Cs2PbSi in P-42c, No. 112, vacancy on the Pb sublattice (V_Pb), in the growth that favours it most | ML-r²SCAN with HSE06 band edges (remark: further charges may be stable) | formation energy with Fermi level in mid gap 1.02 eV
LiAl2NbN4 in P21, No. 4, neutral vacancy on the N sublattice (V_N), N-rich | ML-r²SCAN | formation energy 4.46 eV
CuAu(101)/TiSi-terminated Mn5Si3-structured Ti5Si3(0001) | ML-r²SCAN+rVV10 (remark: this method failed a lab check) | work of separation 2.92 J/m²
CsTmZnTe3 in Cmcm, No. 63, (021) slab, from the bulk band edges | ML-r²SCAN+rVV10 (remark: 4f levels left out) | ionization energy 4.58 eV